SrPt(PO4)2 [C2/c, monoclinic] by ML-r2SCAN => cohesive energy per atom 5.31 eV/atom
VTaMo [Imma, orthorhombic] by ML-r2SCAN => stiffness matrix element C13 172 GPa